According to ML-r2SCAN, Mg on GaSb(001) has an interface energy of 0.04 J/m². At the ML-r2SCAN level, Fe on AlN(0001) shows an interface energy of 4.61 J/m². According to ML-r2SCAN, La2Ni3 on F-terminated diamond(111) has an interface energy of -5.56 J/m². At the ML-r2SCAN level, AlN (10-10) covered by Y2In shows an interface energy of 1.10 J/m². According to ML-r2SCAN, BeTe (110) covered by Sc5Si3 has an interface energy of -0.13 J/m². At the ML-r2SCAN level, ZnS (001) covered by InP3 shows an interface energy of 0.84 J/m². According to ML-r2SCAN, ScCo on CdSe(10-10) has an interface energy of -0.46 J/m². According to ML-r2SCAN, BeTe (110) covered by HfZn2 has an interface energy of 0.64 J/m². According to ML-r2SCAN, AlN (000-1) covered by Be5Au has an interface energy of 1.13 J/m². At the ML-r2SCAN level, CdZnTe2 (001) covered by NbB shows an interface energy of 1.65 J/m². According to ML-r2SCAN, diamond (100) covered by ZrRu has an interface energy of 3.46 J/m². According to ML-r2SCAN, H-terminated diamond (100) covered by Rh2Ge has an interface energy of 1.60 J/m².